GaSe2Br2 (C2/m)
functional: ML-r2SCAN+rVV10
Pugh ratio (K/G): 1.89

Y3PdZn2 (P-3m1, no. 164)
functional: ML-DFT-r2SCAN
Pugh ratio (K/G): 2.12

Rb2CaP2O6 (R-3m)
functional: ML-DFT-r2SCAN
Pugh ratio (K/G): 1.79

La2Co3PtP4 (P-4m2, no. 115)
functional: ML-DFT-r2SCAN
Pugh ratio (K/G): 1.74

Sr2MgTeO6 (R3m)
functional: ML-DFT-r2SCAN
Pugh ratio (K/G): 1.76

KPt2 (P6/mmm)
functional: ML-DFT-r2SCAN
Pugh ratio (K/G): 2.28

Mn3RhPd2 (C2/m, no. 12)
functional: ML-DFT-r2SCAN
Pugh ratio (K/G): 2.28

Ba3Ra3W4O18 (Cmcm, no. 63)
functional: ML-DFT-r2SCAN
Pugh ratio (K/G): 2.06

MnNi4Zn2Ga (R-3m, no. 166)
functional: ML-DFT-r2SCAN
Pugh ratio (K/G): 3.02

Ba3LaAlSiO8 (Pc)
functional: ML-DFT-r2SCAN
Pugh ratio (K/G): 2.20

SrMn2Te4 (Fdd2, no. 43)
functional: ML-DFT-r2SCAN
Pugh ratio (K/G): 2.91

Sc3HfN2Te2 (P3m1, no. 156)
functional: ML-DFT-r2SCAN
Pugh ratio (K/G): 1.56